ML estimates for known or invented materials.

Task: estimate the ML-DFT-r2SCAN result for Hf–Si–Ba–Ti–O glass (20.7 at.% Hf, 7.6 at.% Si, 3.4 at.% Ba, 2.8 at.% Ti and 65.5 at.% O) (remark: a learned potential made the glass).
Answer: static relative permittivity 14.1

Task: estimate the ML-r2SCAN+U+rVV10 and HSE06 result for Mg1 Ni1 O9 P2 V1 [Pnma].
Answer: ε<sub>∞</sub> 3.17

Q: What does ML-r2SCAN+rVV10 give for Si1 Te1 W1 [C2/m]?
A: The K<sub>0</sub> is 54 GPa.

Q: What does ML-DFT-r2SCAN give for a-HfO<sub>2</sub> with an InV metal gate (remark: a learned potential made the glass; this method failed a lab check)?
A: The effective metal work function is 3.96 eV.

Task: estimate the ML-DFT-r2SCAN result for Si–Nb–O glass (16.7 at.% Si, 14.2 at.% Nb and 69 at.% O) (remark: a learned potential made the glass).
Answer: static relative permittivity 8.8

Task: estimate the ML-r2SCAN+rVV10 result for a (110)-oriented surface of aluminum gallium arsenide (AlGaAs<sub>2</sub>) [I-42d] (from the bulk band edges).
Answer: IP 5.38 eV

Q: What does ML-r2SCAN+rVV10 give for Mg3 S2 Se1 [C2/c] (T/K = 300)?
A: The isotopically pure κ<sub>ph</sub> is 5.4 W m-1 K-1.

Task: estimate the ML-r2SCAN+rVV10 with HSE06 band edges result for Cu(111)/α-In<sub>2</sub>Se<sub>3</sub> monolayer (tetrahedral In down) (remark: this method failed a lab check).
Answer: φ<sub>Bn</sub> 0.28 eV